* Mn₂Co₃O₈ (space group No. 166): ML-DFT (r2SCAN) largest atomic moment 3.09 μB